Surrogate-model predictions

| Formula | Method | Remark | Work of separation (WoS) [J m⁻²] |
|---|---|---|---|
| C49 ZrSi2(010)/trigonal SrZn2P2(10-11) | ML-estimated r2SCAN+rVV10 | this method failed a lab check: work of separation | 1.46 |
| Immm Nb3B4(001) on I4/mmm BaO2(110) | ML-estimated r2SCAN+rVV10 | this method failed a lab check: work of separation | 4.5 |
| rhombohedral ZnSnF6(01-12)/rhombohedral CaMgC2O6(10-11) | ML-estimated r2SCAN+rVV10 | - | 0.64 |
| tetragonal Sn(100)/tetragonal NiF2(100) | ML-estimated r2SCAN+rVV10 | this method failed a lab check: work of separation | 0.46 |
| orthorhombic Pd2B(010)/hexagonal Hf5Ge3(10-10) | ML-estimated r2SCAN+rVV10 | - | 4.05 |
| B2 NdCd(100)/cubic YH2(111) | ML-estimated r2SCAN+rVV10 | - | 1.34 |
| B1 HoS(100)/cubic YB12(100) | ML-estimated r2SCAN+rVV10 | - | 2.24 |
| β-Ta2N(0001)/hexagonal TaB2(0001) | ML-estimated r2SCAN+rVV10 | - | 7.87 |
| orthorhombic LaGaO3(100)/tetragonal InGaP2(112) [zincblende (110)] | ML-estimated r2SCAN+rVV10 | - | 1.52 |
| P63mc CdS(0001)A on P-3m1 ThCu2P2(0001) | ML-estimated r2SCAN+rVV10 | - | 0.89 |
| Pnma ZrGe(001) on Fm-3m Ag(100) | ML-estimated r2SCAN+rVV10 | - | 1.86 |
| orthorhombic CaCl2(110)/monoclinic VS4(11-1) | ML-estimated r2SCAN+rVV10 | - | 0.3 |